Machine-learning estimates for materials that may not exist.

compound, symmetry, theory, imaginary part of the relative permittivity at 633 nm
La3Ni6Al5, Immm, ML-r2SCAN meta-GGA, 19
Ba2Rh3Ge, P63/mmc, ML-r2SCAN meta-GGA, 20
Ca2Au3Cu4Sn, P-4m2, ML-r2SCAN meta-GGA, 11
La4Sb2AsBa, P2/m, ML-r2SCAN meta-GGA, 8
Th3Ni9Si2, Immm, ML-r2SCAN meta-GGA, 24
La4Ru2Rh5, P2/m, ML-r2SCAN meta-GGA, 25
FeNi4, Immm, ML-r2SCAN meta-GGA, 26
YbPdIn4, Cmcm, ML-r2SCAN meta-GGA, 25
Pd3Cu4Si4, P-62m, ML-r2SCAN meta-GGA, 21
Fe3C, Cmcm, ML-r2SCAN meta-GGA, 22
Hf3Pd2CuNi3, P-62m, ML-r2SCAN meta-GGA, 21
Sr4Dy4Si13Pd10, I-4m2, ML-r2SCAN meta-GGA, 14
LaPdZn3, Cmcm, ML-r2SCAN meta-GGA, 15
HfTi2Cu4S4, Immm, ML-r2SCAN meta-GGA, 15
Ca2Au2Bi, C2/m, ML-r2SCAN meta-GGA, 20
Ba2Zn3Al2, C2/m, ML-r2SCAN meta-GGA, 17
La4AgCr3, Pmm2, ML-r2SCAN meta-GGA, 21
Hf3Nb3Fe10Cu5Pt6, P63/mmc, ML-r2SCAN meta-GGA, 25
Mg4Zn4Ga, I4/mmm, ML-r2SCAN meta-GGA, 19
Sr2LaAu9, P63/mmc, ML-r2SCAN meta-GGA, 10
Ti4NiFe, P4/mmm, ML-r2SCAN meta-GGA, 28
Zn2NiBiSbAu3, I4/mmm, ML-r2SCAN meta-GGA, 23
RuIr2Zn, P4/mmm, ML-r2SCAN meta-GGA, 37
Pd4Rh5Ag, Pmmm, ML-r2SCAN meta-GGA, 23